Estimates for ideal, clean interfaces

crystal	functional	remark	W$_{sep}$ [J/m²]
Pm-3m LaMg(100) on R-3m Ba2NF(0001)	estimated r2SCAN+rVV10	this method failed a lab check: work of separation	0.9
cubic ScPd$_3$(100) covered by Cu3Au-type HfIr$_3$(110)	estimated r2SCAN+rVV10	-	4.8
Fm-3m SrS(100) on P63/mmc Na3As(0001)	estimated r2SCAN+rVV10	-	0.5
orthorhombic SrSnO$_3$(010) covered by body-centered cubic Nb(100)	estimated r2SCAN+rVV10	this method failed a lab check: work of separation	3.6
tetragonal ZnGa$_2$Se$_4$(100) covered by trigonal Ta$_2$C(01-11)	estimated r2SCAN+rVV10	this method failed a lab check: work of separation	1.4
P63/mmc PtSb(10-10) on Cmcm SrSn(010)	estimated r2SCAN+rVV10	-	1.1
P-6m2 TaN(10-10) on Fm-3m PtIn2(111)	estimated r2SCAN+rVV10	-	1
Cu(111)/layered boron nitride-structured BN(0001)	estimated r2SCAN+rVV10	this method failed its lab check	0.4
cubic ScPd$_3$(111) covered by cubic ScAl$_3$(111)	estimated r2SCAN+rVV10	-	3.7
C2/m CoGe(001) on I4/m Ba2CaWO6(110)	estimated r2SCAN+rVV10	this method failed a lab check: work of separation	1.7
hexagonal C(0001) covered by bcc Cs(100)	estimated r2SCAN+rVV10	-	0.4
Fm-3m Rh2P(111) on Pnma BaCu2S2(101)	estimated r2SCAN+rVV10	this method failed a lab check: work of separation	1.5
B2 TbZn(100) covered by TaN(10-10) (P-6m2)	estimated r2SCAN+rVV10	-	3.1
D03 Fe$_3$Si(100) covered by cubic CoGa(110)	estimated r2SCAN+rVV10	-	3.8
6H SiC(0001)B covered by rhombohedral RbLaO$_2$(0001)	estimated r2SCAN+rVV10	-	0.9
tetragonal SrS$_2$(001) covered by hexagonal Ru(10-10)	estimated r2SCAN+rVV10	this method failed a lab check: work of separation	3